# Approximate values from a learned model for known or invented materials (not calculations)

ML-r2SCAN+rVV10 gives a NbAs (103)/SnS (100) junction (remark: this method failed a lab check) a work of separation of 0.54 J/m².
ML-r2SCAN+U gives SrCa₂Co₃PtO₁₁ (space group P-6m2) a plasma frequency of 1.01 eV.
ML-r2SCAN+rVV10 gives amorphous (In₂O₃)₀.₇₂₄(SnO₂)₀.₁₃₈(ZnO)₀.₁₀₃(HfO₂)₀.₀₃₄ (remark: a learned potential made the glass) a formation energy of -1.81 eV/atom.
ML-r2SCAN+rVV10 with HSE06 band edges gives the Ge₂ON₂ (100)/MgF₂ (101) heterointerface, coincidence cell 2 a valence offset (film less substrate) of 2.53 eV.
ML-r2SCAN+rVV10 with HSE06 band edges predicts that 1L-TiS₃ supported on Pt (110) (remark: this method failed a lab check) has an electron barrier of 0.23 eV.
ML-r2SCAN with hybrid band edges gives amorphous Ca0.9Y0.1O1.05 on GaN (remark: a learned potential made the glass; this method failed a lab check) an electron barrier of 1.05 eV.
an ML model of a dielectric-dependent hybrid with spin–orbit coupling gives a β-Ga₁.₅In₀.₅O₃/β-Al₁.₅In₀.₂₅Ga₀.₂₅O₃ heterostructure, strained to β-Ga₂O₃ (001) (remark: this method failed a lab check) a hole barrier from the first layer into the second of 0.43 eV.
ML-r2SCAN meta-GGA predicts that Zr₂NbB₆ (space group P6/mmm) has a shear modulus of 233 GPa.
ML-r2SCAN meta-GGA gives amorphous Al₀.₈Ti₀.₂O₀.₅₃₅N₀.₇₁ (remark: a learned potential made the glass) a static dielectric constant of 13.3.
ML-r2SCAN+rVV10 predicts that PIrS₄ (space group Cmcm) has an energy of formation of -0.35 eV/atom.
ML-HSE06 hybrid DFT predicts that the (111) facet of BaYO(BO₃) (space group C2/m) (from the bulk band edges) has an ionization energy of 5.96 eV.
ML-r2SCAN meta-GGA predicts that Nb₂Mo₈Ga (space group C2/m) has an estimated band gap of 0.00 eV.